Machine-learning estimates, not calculations

| Formula | Symmetry | Case | Functional | Result |
|---|---|---|---|---|
| In2O3 | Ia-3 | Ru interstitial in charge state +3, bixbyite | ML-estimated r2SCAN | migration barrier 1.74 eV |
| SiC | P63mc | migration of interstitial Ni, 4H, charge +2 | ML-r2SCAN | hopping barrier for long-range diffusion 2.38 eV |
| silicon | - | Br(Si) diffusing via V(Si) with charge -1 | estimated r2SCAN | migration barrier 1.75 eV |
| CdTe | - | Cd-site Mn with an adjacent Cd vacancy in the -2 charge state, zinc-blende | ML-r2SCAN | energy barrier for diffusion (excluding formation) 1.19 eV |
| wurtzite BeO | - | C interstitial carrying total charge 0 | surrogate r2SCAN | migration enthalpy 1.62 eV |
| GaP | - | Si on interstitial sites in the +2 charge state, zinc-blende | estimated r2SCAN | rate-limiting migration barrier 1.19 eV |
| ZrO2 | P21/c | Cr migration by the interstitial mechanism, monoclinic, charge +1 | ML-estimated HSE06 | hopping barrier for long-range diffusion 2.69 eV |
| ZnO | P63mc | Ti on interstitial sites [+2], wurtzite | estimated r2SCAN | hopping barrier for long-range diffusion 1.16 eV |